Estimated by a model fitted to DFT

ML-estimated r2SCAN+rVV10 run on Pt(001) on TiC(110) (rock salt structure) (remark: this method has passed no lab check, and failed one on pairs that react) finished: work of separation = 4.9 J/m²